Machine-learning estimates, not calculations

With ML-HSE06, we obtain for Ag on Zn's site next to interstitial N in InGaZnO4 in P2/m (an ordered alloy) a pair binding energy for Ag_Zn[-1] + N_i[0] → (Ag_Zn-N_i)[-1] (energy released on pairing) of 0.23 eV.
With ML-predicted HSE06, we obtain for the Re_Ga-O_P associate in zincblende GaP in F-43m, #216 a pair binding energy for O_P[+1] + Re_Ga[+1] → (O_P-Re_Ga)[+2] (energy released on pairing) of 0.01 eV.
Calculations on As on Si's site next to interstitial Mn in zinc-blende SiGe in F-43m (an ordered alloy) with surrogate HSE06 yield a pair binding energy for As_Si[+1] + Mn_i[+1] → (As_Si-Mn_i)[+2] (energy released on pairing) of -0.23 eV.
Calculations on the Na_Sn-Mo_Sn associate in romarchite (SnO) with ML-predicted HSE06 yield a pair binding energy for Mo_Sn[+1] + Na_Sn[-1] → (Mo_Sn-Na_Sn)[0] (energy released on pairing) of 0.33 eV.
With ML-HSE06, we obtain for Mg on Ge's site next to Si on Ge's site in rutile GeO2 in P42/mnm a pair binding energy for Mg_Ge[+1] + Si_Ge[0] → (Mg_Ge-Si_Ge)[+1] (energy released on pairing) of 0.41 eV.
Calculations on the Hf_Al-Cl_N associate in 2H-AlN with ML-HSE06 yield a pair binding energy for Cl_N[+1] + Hf_Al[+1] → (Cl_N-Hf_Al)[+2] (energy released on pairing) of 0.19 eV.
Calculations on the I_Te-F_Te associate in zincblende CdTe with estimated HSE06 yield a pair binding energy for F_Te[+1] + I_Te[+1] → (F_Te-I_Te)[+2] (energy released on pairing) of -0.02 eV.
Calculations on the W_Hf-Br_O associate in monoclinic ordered Hf0.5Zr0.5O2 in Pc, #7 (an ordered alloy) with ML-HSE06 yield a pair binding energy for neutral defects (energy released on pairing) of 1.13 eV.
Calculations on the Cu_i-Mo_Al associate in alpha-Al2O3 with estimated HSE06 yield a pair binding energy for Mo_Al[-2] + Cu_i[-1] → (Mo_Al-Cu_i)[-3] (energy released on pairing) of 1.25 eV.
Calculations on the Li_Ga-C_Ga associate in beta-Ga2O3 with ML-HSE06 yield a pair binding energy for C_Ga[+1] + Li_Ga[0] → (C_Ga-Li_Ga)[+1] (energy released on pairing) of 1.24 eV.
With ML-predicted HSE06, we obtain for the vanadium interstitial complexed with yttrium at the zirconium position in monoclinic ZrO2 a pair binding energy for Y_Zr[-1] + vanadium_i[+2] → (Y_Zr-vanadium_i)[+1] (energy released on pairing) of 0.61 eV.
Calculations on the Fe_i-Cl_i associate in diamond cubic Si in Fd-3m, #227 with ML-estimated HSE06 yield a pair binding energy for Cl_i[+1] + Fe_i[0] → (Cl_i-Fe_i)[+1] (energy released on pairing) of 0.61 eV.